Machine-learning estimates, not calculations

{"formula": "P4/mmm CoPt(100) on Pn-3m SiC2N4(100)", "xc": "ML-predicted r2SCAN+rVV10", "remark": "this method failed a lab check: work of separation", "W_sep [J/m²]": 0.69}
{"formula": "Mg(0001) on YSi(111) (CrB structure)", "xc": "ML-predicted r2SCAN+rVV10", "remark": "this method has passed no lab check, and failed one on pairs that react", "W_sep [J/m²]": 1.35}
{"formula": "BeAl₂O₄ (100) (olivine structure) covered by Rh (001)", "xc": "ML-predicted r2SCAN+rVV10", "remark": "this method failed a lab check: a work of adhesion's change between two substrates", "W_sep [J/m²]": 1.98}
{"formula": "C (110) (diamond structure) covered by Ni (111)", "xc": "ML-predicted r2SCAN+rVV10", "remark": "this method failed its lab check", "W_sep [J/m²]": 4.65}
{"formula": "RbGeI₃ (110) [Pm3̄m]/ZnCr₂O₄ (110) [Fd3̄m] interface", "xc": "ML-predicted r2SCAN+rVV10", "W_sep [J/m²]": 0.67}
{"formula": "Pm-3m LuMg(100) on Fm-3m YSe(100)", "xc": "ML-predicted r2SCAN+rVV10", "W_sep [J/m²]": 1.4}
{"formula": "CoSn₂ (101) [I4/mcm]/AlF₃ (112̄0) [R3̄c] interface", "xc": "ML-predicted r2SCAN+rVV10", "remark": "this method failed a lab check: work of separation", "W_sep [J/m²]": 0.28}
{"formula": "I4/mmm TiAl3(101) on C2/m TaTe2(20-1)", "xc": "ML-predicted r2SCAN+rVV10", "W_sep [J/m²]": 1.25}
{"formula": "V₃Si (110) [Pm3̄n]/ZrRu (100) [Pm3̄m] interface", "xc": "ML-predicted r2SCAN+rVV10", "W_sep [J/m²]": 5.41}
{"formula": "CuS₂ (100) [Pa3̄]/Ir (111) [Fm3̄m] interface", "xc": "ML-predicted r2SCAN+rVV10", "W_sep [J/m²]": 2.09}
{"formula": "ZrAl₃ (001) [I4/mmm]/RuO₂ (110) [P4₂/mnm] interface", "xc": "ML-predicted r2SCAN+rVV10", "W_sep [J/m²]": 3.71}
{"formula": "Ta₂C (0001) (anti-CdI2 structure) covered by Ir (001)", "xc": "ML-predicted r2SCAN+rVV10", "remark": "this method has passed no lab check, and failed one on pairs that react", "W_sep [J/m²]": 7.35}
{"formula": "CaAg (111) [Cmcm]/LaP (100) [Fm3̄m] interface", "xc": "ML-predicted r2SCAN+rVV10", "remark": "this method failed a lab check: work of separation", "W_sep [J/m²]": 1.1}
{"formula": "FeCo (110) [Pm3̄m]/Nb₄O₅ (100) [P4₂/nmc] interface", "xc": "ML-predicted r2SCAN+rVV10", "W_sep [J/m²]": 3.53}
{"formula": "MgAg (100) [Pm3̄m]/Cu₂CdSiSe₄ (010) [Pmn2₁] interface", "xc": "ML-predicted r2SCAN+rVV10", "remark": "this method failed a lab check: work of separation", "W_sep [J/m²]": 0.86}
{"formula": "Im-3m Fe(110) on P213 RuGe(100)", "xc": "ML-predicted r2SCAN+rVV10", "remark": "this method failed a lab check: work of separation", "W_sep [J/m²]": 3.73}